ML estimates for known or invented materials.

Compound, Symmetry, System, Functional, Remark, Result
CuZn(110)/IrSi(010) interface, -, -, ML-r2SCAN+rVV10, this method failed a lab check, interface separation energy 3.19 J/m2
YV4O8, #14, -, ML-r2SCAN+rVV10, -, compression modulus 176 GPa
Cr3Se4 bilayer, -, -, ML-r2SCAN+rVV10, this method failed a lab check, separation energy per unit area 0.368 J/m2
Zn0.375Mg0.625S/InAs0.875Sb0.125 on GaAs(001), -, -, ML-HSE06 + SOC, this method failed a lab check, conduction band offset (InAs0.875Sb0.125 relative to Zn0.375Mg0.625S) -1.06 eV
MnAlCrO4, Imma, -, ML-r2SCANh, -, ε∞ 3.90
MgCuSi, R-3m, -, ML-r²SCAN, -, average linear thermal expansion coefficient at 300 K 16.3 ppm/°C
amorphous Ga76Pb24 oxide, -, -, ML-r2SCAN+rVV10, a learned potential made the glass, elastic modulus 65 GPa
Ca4AgGa, #15, -, ML-r²SCAN, -, plasma frequency ωp 2.67 eV
LuInSi2, #129, -, ML-r²SCAN, -, intrinsic resistivity at 300 K 20.2 μΩ cm
KBiO2, R-3m, (10-14) surface, ML-r²SCAN, -, ionization potential (IP) 3.85 eV
ordered CuI0.75Br0.25, #43, -, ML-HSE06, -, estimated bandgap energy 2.50 eV
La (lanthanum), #194, Sc in dilute solid solution, ML-r²SCAN, -, E_sol relative to the pure solute element 0.28 eV
SrLa3VIn6O17, #63, -, ML-HSE06, -, estimated bandgap energy 3.33 eV
ZrNCl monolayer on a W(110) electrode, -, -, ML-r2SCAN+rVV10, -, unrelaxed work of adhesion 0.42 J/m2
cubic HfB12(100) on cubic PbSe(110), -, -, ML-r2SCAN+rVV10 with HSE06 band edges, this method failed a lab check, n-type SBH -0.31 eV
rhombohedral Cr2O3(10-11) covered by cubic CaO(100), -, -, ML-r2SCAN+rVV10, this method failed a lab check, work of separation per unit area 1.37 J/m2
a-CoTiB (atomic ratio Co:Ti:B = 83:8:9), -, -, ML-r²SCAN, a learned potential made the glass, dens. 8.26 g/cm^3
Y3Pd3Ga8, Immm, (112) surface, ML-r²SCAN, -, γ_surf 1.29 J/m2
Mg2CdAs8Ru, Pmma, -, ML-r2SCAN+rVV10, -, "Tr(κL)/3 of the isotopically pure material at 300 K (BTE, r2SCAN functional) 3.7 W/mK"
Rb8Cu8Mg7TiO16, #8, -, ML-r²SCAN, -, estimated bandgap energy 1.88 eV
InGa4Sb3S12, #12, -, ML-HSE06, -, ε∞ 7.04
cubic BeSe(110) grown on orthorhombic SrCaSn(100), -, -, ML-r2SCAN+rVV10 with HSE06 band edges, -, valence band offset (BeSe relative to SrCaSn) -2.93 eV
largely disordered NiY on amorphous HfO2 with 2 O/nm² between them, -, -, ML-r²SCAN, a learned potential made the glass; this method failed a lab check, gate electrode EWF 3.44 eV
junction between PbHfO3 and KNbO3 on SrGeO3(001), -, -, an ML model of a dielectric-dependent hybrid + SOC, this method failed a lab check, valence band offset (PbHfO3 relative to KNbO3) 1.10 eV
amorphous In50Zn37Al13 oxide, -, -, ML-r²SCAN, a learned potential made the glass, ε(0) 14.1
TiTa2Pt, P42/mmc, (111) surface, ML-r²SCAN, -, work function φ 3.93 eV
C13H17N3O4, #2, -, ML-r2SCAN+rVV10, -, estimated bandgap energy 2.73 eV
SrCa2O3, #71, -, ML-PBE0, -, ε(0) 17.2
ordered K0.5Li0.5C6, #53, -, ML-r²SCAN, -, modulus of rigidity 88 GPa
S solute in Cu at 400 K, -, -, ML-r²SCAN, -, Gibbs energy of GB segregation -1.04 eV
trigonal CaZn2As2(0001) covered by tetragonal LaOF(100), -, -, ML-r2SCAN+rVV10, this method failed a lab check, work of separation per unit area 1.02 J/m2
"glassy Si–Lu–O (32.2 at.% Si, 1.3 at.% Lu and 66.4 at.% O)", -, -, ML-r2SCAN with HSE06's shift, a learned potential made the glass; this method failed a lab check, estimated band gap energy by the Tauc method 7.44 eV